All values below are estimates from a machine-learned model of what the named method would give, not calculations or measurements. Some random noise has been added.

In estimated r2SCAN, the relaxed separation work (lower of the values for leaving the impurity on the film or on the substrate) associated with a layer of Au(111) on a substrate of MnP-type PdSi(111) with 12.8 atoms/nm² of S sandwiched between them (remark: not checked against measurements) is 0.5 J/m².
Note that the estimated r2SCAN+rVV10 relaxed separation work for the Pt(001)-on-SrF2(111) (fluorite structure) interface carrying 13.0 atoms/nm² of B (remark: this method failed a lab check: a work of adhesion's change between two substrates) is about 0.7 J/m².
Question: For RuAl(110) deposited over N at 10.5 atoms per nm² on Sr-ended orthorhombic perovskite-type SrHfO3(101) (remark: this method failed a lab check: a work of adhesion's change between two substrates), what is the work of separation (relaxed, with the impurity staying on whichever surface gives the lower energy) in estimated r2SCAN+rVV10? Answer: 0.9 J/m2.
At the estimated r2SCAN level, the relaxed separation work (lower of the values for leaving the impurity on the film or on the substrate) for the CoAl(110)-on-Ta-ended TaN(10-11) (tungsten carbide structure) interface carrying C at a dose of 1.1e15 cm^-2 (remark: not checked against measurements) is about 3.39 J/m².
When the Na(110)/Si-ended CoSi(111) (FeSi structure) stack with C at 12.8 atoms per nm² between the layers (remark: this method has passed no lab check, and failed one on pairs that react) is treated with estimated r2SCAN+rVV10, the relaxed separation work (lower of the values for leaving the impurity on the film or on the substrate) is 1.8 J/m2.
For FeB-type TiSi(001) covered first with 13.5 atoms/nm² of H and then with Al3Sc(111) (remark: this method has passed no lab check, and failed one on pairs that react), estimated r2SCAN+rVV10 gives the interfacial work of separation as 1.6 J/m2.
Within estimated r2SCAN+rVV10, the relaxed separation energy per unit area for the RuAl(110)/baddeleyite-type ZrO2(111) interface with an amount of N equivalent to 0.62 ML (remark: this method failed a lab check: a work of adhesion's change between two substrates) comes to 0.7 J/m2.
Estimated r2SCAN predicts the relaxed adhesion energy (work per area to split the interface, minimized over which surface keeps the impurity) for an interface holding F at a dose of 4.5e14 cm^-2 between Pd(111) and baddeleyite-type ZrO2(-111) (remark: not checked against measurements) to be 1.1 J/m2.
For the Au(111)/A-type sesquioxide-type La2O3(0001) interface with H at a coverage of 1/2 ML (remark: this method failed a lab check: a work of adhesion's change between two substrates), estimated r2SCAN+rVV10 gives the relaxed separation energy per unit area as 0.94 J/m².
If you need the relaxed separation work (lower of the values for leaving the impurity on the film or on the substrate) for Pt(111) on wurtzite-type ZnO(10-10) with O at an areal density of 9.0 nm^-2 where the two meet (remark: not checked against measurements), estimated r2SCAN gives 0.59 J/m2.
Applied to the Mo(110)/rock salt-type TiN(110) stack with F at an areal density of 3.3 nm^-2 between the layers (remark: this method has passed no lab check, and failed one on pairs that react), estimated r2SCAN+rVV10 gives the relaxed separation energy per unit area as about 1.89 J/m2.
For Tl(0001) on molybdenum disilicide-type MoSi2(101) with F at a coverage of 1.11 ML trapped beneath the film (remark: this method has passed no lab check, and failed one on pairs that react), estimated r2SCAN+rVV10 gives the work of separation after relaxation as about 0.5 J/m².
